Machine-learning estimates, not calculations

orthorhombic Co2Si(100) on a tetragonal MoO2(100) substrate by surrogate r²SCAN+rVV10 → interface separation energy 1.76 J/m^2
rock-salt PaAs(100) on an orthorhombic LaRh(010) substrate by surrogate r²SCAN+rVV10 → interface separation energy 2.03 J/m^2
rhombohedral NaRhO2(0001) on a hexagonal AlN(0001)A substrate by surrogate r²SCAN+rVV10 → interface separation energy 1.49 J/m^2
Fm-3m Cu(110) on Fm-3m K2SnCl6(110) by surrogate r²SCAN+rVV10 (remark: this method failed a lab check: work of separation) → interface separation energy 1.01 J/m^2
fcc Ag(110) on a hexagonal TaSi2(10-10) substrate by surrogate r²SCAN+rVV10 → interface separation energy 2.32 J/m^2
tetragonal Sn(101) on a trigonal Ti2O(10-10) substrate by surrogate r²SCAN+rVV10 → interface separation energy 3.25 J/m^2
fcc Al(100) on a trigonal SrZn2P2(10-11) substrate by surrogate r²SCAN+rVV10 (remark: this method failed a lab check: work of separation) → interface separation energy 0.75 J/m^2
Pt(001) on NaCl(001) (rock salt structure) by surrogate r²SCAN+rVV10 (remark: this method failed a lab check: a work of adhesion's change between two substrates) → work of interfacial separation per unit area 0.59 J/m^2
cubic Ni3Ge(100) on a tetragonal BaS3(001) substrate by surrogate r²SCAN+rVV10 (remark: this method failed a lab check: work of separation) → interface separation energy 2.97 J/m^2
bcc Mo(100) on an orthorhombic LiC(011) substrate by surrogate r²SCAN+rVV10 (remark: this method failed a lab check: work of separation) → interface separation energy 2.36 J/m^2
trigonal PtS2(0001) on a hexagonal GaN(0001)A substrate by surrogate r²SCAN+rVV10 → interface separation energy 1.55 J/m^2
Fd-3m Ge(111) on Fm-3m Na2O(111) by surrogate r²SCAN+rVV10 → interface separation energy 0.57 J/m^2
orthorhombic GeS(001) on a pyrochlore La2Sn2O7(100) substrate by surrogate r²SCAN+rVV10 → interface separation energy 1.71 J/m^2
fcc Ag(111) on a cubic YIr2(100) substrate by surrogate r²SCAN+rVV10 → interface separation energy 2.54 J/m^2
cubic Nb3Ge(111) on a CsCl-type LiTl(111) substrate by surrogate r²SCAN+rVV10 → interface separation energy 2.1 J/m^2
P63/mmc BaNiO3(11-20) on Fm-3m KI(100) by surrogate r²SCAN+rVV10 → interface separation energy 0.55 J/m^2
cubic AcH2(110) on a scheelite-type CaZnF4(112) substrate by surrogate r²SCAN+rVV10 (remark: this method failed a lab check: work of separation) → interface separation energy 1.31 J/m^2
CuZn(110) in contact with IrO2(101) by surrogate r²SCAN+rVV10 (remark: this method has passed no lab check, and failed one on pairs that react) → work of interfacial separation per unit area 2.54 J/m^2
R-3m YOF(0001) on C2/c LuNbO4(22-1) by surrogate r²SCAN+rVV10 → interface separation energy 1.35 J/m^2
hexagonal Hf(10-10) on a cubic CoAl(100) substrate by surrogate r²SCAN+rVV10 → interface separation energy 5.66 J/m^2
trigonal SrMg2N2(0001) on an orthorhombic PtO2(100) substrate by surrogate r²SCAN+rVV10 → interface separation energy 2.6 J/m^2
orthorhombic CaAg(001) on a rhombohedral LaCuO3(01-12) substrate by surrogate r²SCAN+rVV10 → interface separation energy 4.21 J/m^2
hexagonal AuSn(10-11) on a cubic Na2S(111) substrate by surrogate r²SCAN+rVV10 (remark: this method failed a lab check: work of separation) → interface separation energy 0.7 J/m^2
orthorhombic Ag3PSe4(010) on a cubic Si(111) substrate by surrogate r²SCAN+rVV10 → interface separation energy 1.71 J/m^2
Cu(111) in contact with Ca-terminated CaZrO3(010) by surrogate r²SCAN+rVV10 (remark: this method failed a lab check: a work of adhesion's change between two substrates) → work of interfacial separation per unit area 1.14 J/m^2
cubic DyH2(110) on an orthorhombic Zr2Se(100) substrate by surrogate r²SCAN+rVV10 → interface separation energy 1.29 J/m^2
fcc Pd(110) on a cubic SrSe(100) substrate by surrogate r²SCAN+rVV10 (remark: this method failed a lab check: work of separation) → interface separation energy 1.45 J/m^2
P63/mmc Hf(10-11) on P63/mmc NiAs(10-11) by surrogate r²SCAN+rVV10 → interface separation energy 4.02 J/m^2
hexagonal AuSn(0001) on a tetragonal WO3(001) substrate by surrogate r²SCAN+rVV10 (remark: this method failed a lab check: work of separation) → interface separation energy 0.62 J/m^2
trigonal PtSe2(0001) on a cubic BP(111)A substrate by surrogate r²SCAN+rVV10 (remark: this method failed a lab check: work of separation) → interface separation energy 0.87 J/m^2
cubic NiMnSb(111) on a tetragonal PtS(101) substrate by surrogate r²SCAN+rVV10 (remark: this method failed a lab check: work of separation) → interface separation energy 2.61 J/m^2
I-42d ZnSiAs2(100) on I-42m Cu2CdSnS4(001) by surrogate r²SCAN+rVV10 → interface separation energy 0.4 J/m^2